According to ML-r²SCAN, Zn<sub>6</sub>MoWO<sub>12</sub> (zinc molybdenum tungsten oxide) [#139] has a bulk modulus of 163 GPa.